Crystal & Symmetry & Functional & Result \\
\hline
K9Ba4Pa3Be2Se18 & P1 & ML-r2SCAN+rVV10 & estimated change in the smallest direct energy gap per unit volumetric strain 0.3 eV \\
La$_{3}$IrPt intermetallic & R3 & ML-DFT (r2SCAN) & optical reflectivity R at 650 nm 49 % \\
strontium platinum silver arsenide Sr$_{2}$Pt$_{4}$AgAs$_{3}$ & P$\bar{4}$m2 & ML-DFT (r2SCAN) & minimum unscreened plasma frequency 3.5 eV \\
Zn3BH16C20O11F7 & P-1 & ML-r2SCAN + SOC & r2SCAN band gap with spin-orbit coupling 4.0 eV \\
La-123 (Ba$_{2}$LaCu$_{3}$O$_{7}$) & - & ML-DFT (r2SCAN) & modulus of elasticity 161 GPa \\
Zr$_{2}$Ta$_{3}$Rh intermetallic & P6$_{3}$/mmc & ML-DFT (r2SCAN) & modulus of elasticity 191 GPa \\
barium tin arsenide BaSnAs$_{2}$ & I$\bar{4}$2d & ML-r2SCAN+rVV10 & electron DOS effective mass 0.4 m0 \\
Fr2Rb4Co2O5 & C2/m & ML-r2SCAN+U shifted to the HSE06 gap & direct absorption edge (α = 10 μm⁻¹) 3.9 eV \\
Na$_{2}$CdPoTe$_{4}$ & I$\bar{4}$2m & ML-DFT (r2SCAN) & estimated E$_{g}$ (direct) 1.0 eV \\
C12H8AgN3O3Se & P-1 & ML-r2SCAN+rVV10 & m*$_{DOS}$,h 8 m0 \\
manganese nickel germanide Mn$_{2}$NiGe & Imm2 & ML-DFT (r2SCAN) & saturation magnetization 0.00 T \\
indium aluminum praseodymium oxide In$_{2}$AlPrO$_{6}$ & R3 & ML-r2SCAN+U shifted to the HSE06 gap & Abbe value 35 \\
rubidium plutonium oxide Rb$_{2}$Pu$_{2}$O$_{7}$ & Cmce & ML-DFT (r2SCAN) & c-axis electron effective mass 2.7 m0 \\
LaPrNb2O8 & I-4 & ML-r2SCAN shifted to the HSE06 gap & Abbe value 36 \\
LaScV$_{2}$P$_{2}$O$_{13}$ & Pm & ML-DFT (r2SCAN) & vib. free energy (100 K) 83 meV/atom \\
CaLaAsS & R3m & ML-r2SCAN+rVV10 and r2SCAN & largest longitudinal component of the piezoelectric stress tensor in any direction 0.2 C/m2 \\